Estimates for ideal, clean interfaces

Nb2GaC(0001) deposited on Ac2O3(0001) / ML-predicted r2SCAN+rVV10 (remark: this method failed a lab check: work of separation) / work of separation (WoS): 1.6 J m-2
YbIn(111) deposited on hexagonal BN(0001) / ML-predicted r2SCAN+rVV10 (remark: this method failed a lab check: work of separation) / work of separation (WoS): 0.5 J m-2
hexagonal Co(0001) deposited on PtGe2(101) / ML-predicted r2SCAN+rVV10 / work of separation (WoS): 2.9 J m-2
Cr3C2(100) deposited on Al(100) / ML-predicted r2SCAN+rVV10 / work of separation (WoS): 3.9 J m-2
Ta(110) deposited on ZrGe(010) / ML-predicted r2SCAN+rVV10 / work of separation (WoS): 3.6 J m-2
Ti(0001) coating on orthorhombic perovskite-type LaGaO3(010) / ML-predicted r2SCAN+rVV10 (remark: this method failed a lab check: a work of adhesion's change between two substrates) / interfacial cleavage energy: 4.9 J m-2
PbI2(0001) deposited on YSF(10-10) / ML-predicted r2SCAN+rVV10 / work of separation (WoS): 0.2 J m-2
TaP(001) deposited on ZrRh3(100) / ML-predicted r2SCAN+rVV10 / work of separation (WoS): 5.6 J m-2
Pm-3m Fe4N(100) on Cmcm CrB(111) / ML-predicted r2SCAN+rVV10 / work of separation (WoS): 5 J m-2
Pbcn Mo2C(010) on R-3m Sr3P2O8(01-12) / ML-predicted r2SCAN+rVV10 (remark: this method failed a lab check: work of separation) / work of separation (WoS): 1.5 J m-2
Lu2Si2O7(010) deposited on AgInS2(110) / ML-predicted r2SCAN+rVV10 / work of separation (WoS): 0.9 J m-2
ScGe(111) deposited on Sr2Sn(100) / ML-predicted r2SCAN+rVV10 (remark: this method failed a lab check: work of separation) / work of separation (WoS): 1 J m-2
C2/m Ni3Sn4(20-1) on R-3m RbTmS2(0001) / ML-predicted r2SCAN+rVV10 (remark: this method failed a lab check: work of separation) / work of separation (WoS): 0.4 J m-2
NbTe4(111) deposited on Li3Sb(111) / ML-predicted r2SCAN+rVV10 (remark: this method failed a lab check: work of separation) / work of separation (WoS): 0.9 J m-2
P42/nmc Nb4O5(100) on P63/mmc Os(0001) / ML-predicted r2SCAN+rVV10 / work of separation (WoS): 4.3 J m-2
AuSn(10-11) deposited on LaOF(101) / ML-predicted r2SCAN+rVV10 (remark: this method failed a lab check: work of separation) / work of separation (WoS): 0.7 J m-2
ZrPtGe(100) deposited on Cu3VSe4(100) / ML-predicted r2SCAN+rVV10 (remark: this method failed a lab check: work of separation) / work of separation (WoS): 2.6 J m-2
La(111) on V-ended V2AlC(0001) (211 MAX structure) / ML-predicted r2SCAN+rVV10 (remark: this method has passed no lab check, and failed one on pairs that react) / interfacial cleavage energy: 3 J m-2
ScB12(111) deposited on HoMg(100) / ML-predicted r2SCAN+rVV10 / work of separation (WoS): 4.3 J m-2
Si(111) deposited on MgBe2N2(0001) / ML-predicted r2SCAN+rVV10 / work of separation (WoS): 0.9 J m-2
TiN(100) deposited on TiRu(111) / ML-predicted r2SCAN+rVV10 / work of separation (WoS): 2.6 J m-2
BaMg2P2(10-11) deposited on CaSe(100) / ML-predicted r2SCAN+rVV10 / work of separation (WoS): 0.8 J m-2
Fm-3m NdTe(100) on R-3m RbTmO2(0001) / ML-predicted r2SCAN+rVV10 (remark: this method failed a lab check: work of separation) / work of separation (WoS): 0.2 J m-2
W(110) coating on andalusite-type Al2SiO5(101) / ML-predicted r2SCAN+rVV10 (remark: this method failed a lab check: a work of adhesion's change between two substrates) / interfacial cleavage energy: 1.4 J m-2